Values estimated by a neural network

| crystal | symmetry | theory | elastic constant (C13) [GPa] |
|---|---|---|---|
| Nb11Ru | Immm | ML-r²SCAN | 147 |
| NbBe2Mg | P4/mmm | ML-r²SCAN | 65 |
| TlCr3S5 | C2/m | ML-r²SCAN | 35 |
| Y2Ir4CuGa3 | P-4m2 | ML-r²SCAN | 140 |
| Zn3NbRu4 | I4/mmm | ML-r²SCAN | 174 |
| Gd16Bi2O27 | C2/m | ML-r²SCAN | 93 |
| Zr6GaP2 | P-62m | ML-r²SCAN | 88 |
| La7Co3 | P6_3mc | ML-r²SCAN | 28 |